Approximate values from a learned model for materials that may not exist (not first-principles results):

We ran ML-r2SCAN+rVV10 on F-43m BeSe(100) on P-3m1 AgScSe2(10-10), fit 2 (remark: this method failed a lab check) and found that its interfacial work of separation is 0.89 J m-2. When Pnma LaInO3(001) on Pna21 MgSiN2(010), fit 2 is calculated with ML-r2SCAN+rVV10 with HSE06 band edges, the barrier height for holes going from LaInO₃ to MgSiN₂ is -0.85 eV. When Fm-3m RbBr(110) on Fd-3m Gd2Ti2O7(110), fit 2 is calculated with ML-r2SCAN+rVV10 with HSE06 band edges (remark: 4f levels left out), the barrier height for holes going from RbBr to Gd₂Ti₂O₇ is 0.26 eV. We ran ML-r2SCAN on Al solute in Ta at 800 K and found that its grain boundary segregation free energy is -0.62 eV. When amorphous Zr46Ag24Sc22Ti8 oxide is calculated with ML-r2SCAN with HSE06's shift (remark: a learned potential made the glass; this method failed a lab check), the estimated Tauc gap energy ET is 4.04 eV. When largely disordered TaIr on amorphous Al2O3 with 4.5 O/nm² between them is calculated with ML-r2SCAN (remark: a learned potential made the glass), the unrelaxed work of separation is 2.93 J m-2. When Zr5In5Ga5Rh6 [Pmn21] is calculated with ML-r2SCAN, the plasma energy is 2.20 eV. When a-La₂₈.₉Hf₇.₉Al₇O₂₉.₂N₂₇ is calculated with ML-r2SCAN (remark: a learned potential made the glass), the static relative permittivity εr is 25.3. We ran ML-r2SCAN on the (001) surface of Nb4FeNi3Mo2 [C2] and found that its surface formation energy is 2.64 J m-2. When LaTi14Zn9Ni23 [P-3m1] is calculated with ML-r2SCAN, the estimated band gap is 0.00 eV. When Sr16MgNi7F48 [P43] is calculated with ML-r2SCAN+U, the rigidity modulus is 35.6 GPa. When the interface between TiB₂ and c-BN(001) is calculated with ML-r2SCAN with HSE06 band edges (remark: this method failed a lab check), the Schottky barrier height for electrons is 2.59 eV. When CdMn3Si2O8 [Cmmm] is calculated with ML-r2SCAN+U, the effective mass (holes) is 4.6 m_0. We ran ML-r2SCAN on the magnesium–germanium anti-site defect pair in BaMgGe [P4/nmm] (charge: 0) and found that its defect formation energy E_form of a closely spaced antisite pair is 3.07 eV. We ran ML-r2SCAN+U+rVV10 on Tl₆Cd₂NiCl₁₅ [P2₁/c] and found that its heat of formation is -1.12 eV per atom. We ran ML-r2SCAN with HSE06's shift on amorphous Cu oxide (remark: a learned potential made the glass; this method failed a lab check) and found that its estimated Tauc gap energy ET is 3.23 eV. We ran ML-r2SCAN+rVV10 on a (31̄2̄1)-oriented surface of GeNb₃O₆ [R3̄] and found that its surface formation energy is 0.84 J m-2. We ran ML-r2SCAN on a neutral Ge vacancy in SrCaGe2O6 [Pmc21] (Ge-rich) and found that its E_form is 8.85 eV. When P on Ga's site in Li2Be8InGa3P10 [P-43m] is calculated with ML-HSE06 (remark: further charges may be stable), the (+/0) donor level above the valence band is 1.05 eV. We ran ML-r2SCAN on HgZnSeS [R3m] and found that its bulk modulus B0 is 61 GPa. We ran ML-r2SCAN+rVV10 on the (100) surface of PdSeO [Pca21] and found that its surface formation energy is 0.42 J m-2. We ran ML-r2SCAN+rVV10 on a SrTiO₃(100)/LaAsTe(001) junction (remark: this method failed a lab check) and found that its interfacial work of separation is 1.27 J m-2. When Na2MnSe2 [Ibam] is calculated with ML-HSEsol, the estimated band gap is 3.11 eV. When Hf(SeO3)2 [P21/c] is calculated with ML-r2SCANh (remark: without LO-TO splitting), the highest-frequency Γ mode without LO–TO splitting is 951 cm^-1.